Approximate values: calculated results with some random noise added.

Approximate r2SCAN meta-GGA E(impurity at interface) − E(impurity in bulk Si) for the Si0.5Ge0.5/Si(001) heterojunction with Sb on an interfacial Ge or Si site (0.84×10¹⁴ per cm²) (remark: the alloy is an ordered stand-in): about 0.0 eV.
Based on approximate HSE06 hybrid DFT, the segregation energy E_seg from the Si0.5Ge0.5 interior for the Si0.5Ge0.5/Si(001) heterojunction with B on an interfacial Ge or Si site (1.69×10¹⁴ per cm²) (remark: the alloy is an ordered stand-in) is estimated at about 0.08 eV.
We report the approximate r2SCAN meta-GGA energy barrier for three-dimensional migration for the arsenic–vacancy pair moving on the phosphorus sublattice in GaP (charge state +1) as 2.57 eV.
We report the approximate r2SCAN meta-GGA E(impurity at interface) − E(impurity in bulk Ge) for P in place of Ge or Si at the interface of Ge on Si0.25Ge0.75(001) (0.79×10¹⁴ per cm²) (remark: the alloy is an ordered stand-in) as -0.04 eV.
